Machine-learning estimates, not calculations

A Mo atom occupying a Ga site beside B in place of one Ga atom in ZB GaAs was studied in estimated HSE06 (remark: shallow levels aren't counted), where its transition level above valence band (+1/0) equals 0.74 eV.
Within surrogate HSE06, the nearest-neighbour pair of the Bi-on-Ge substitution and an extra O atom between lattice sites in Ge-I is found to have a binding energy (positive if they attract) (Bi_Ge(+1) + O_i(0) → Bi_Ge–O_i(+1)) of 0.01 eV.
A vacancy of S next to interstitial Co in bulk 2H-MoS2 was studied in surrogate HSE06, where its binding energy (positive if they attract) (v_S(0) + Co_i(+1) → v_S–Co_i(+1)) equals 0.6 eV.
Within ML-predicted HSE06, F substituting for O in the first coordination shell of N at an interstitial site in anatase (TiO2) (remark: shallow levels aren't counted) is found to have a distance of the +3/+2 level below the conduction band of 1.54 eV.
Within ML-estimated HSE06, a nearest-neighbor pair of Nb replacing an Al atom and Cl at an O site in α-Al2O3 is found to have a binding energy (positive if they attract) (Cl_O(+1) + Nb_Al(+2) → Cl_O–Nb_Al(+3)) of -0.73 eV.
Within ML-predicted HSE06, a nearest-neighbor pair of a V_Ga vacancy and Te replacing an O atom in β-Ga2O3 is found to have a pair binding energy at total charge +1 of 5.7 eV.
Within ML-HSE06, the Se-on-S substitution paired with a single C atom replacing S at nearest-neighbour distance in tungstenite (WS2) (P63/mmc) is found to have a binding energy, neutral complex from neutral partners of 0.07 eV.
Within ML-estimated HSE06, Fe on C's site next to Mg on C's site in cubic diamond (C) is found to have an energy gain upon Fe_C(0) + Mg_C(-2) → Fe_C–Mg_C(-2) of 1.98 eV.